Sc6GaTe5 (space group C2/m) by ML-r2SCAN+rVV10 => bulk modulus 67 GPa
SiGe (001)/PtGa2 interface by ML-r²SCAN => γ_int 0.77 J/m²
TlOs gate on amorphous Al2O3 by ML-r²SCAN (remark: a learned potential made the glass) => unrelaxed W_sep 0.33 J/m²
BiOBr monolayer/TiC (100) by ML-r2SCAN+rVV10 with HSE06 band edges (remark: this method failed a lab check) => electron injection barrier -0.20 eV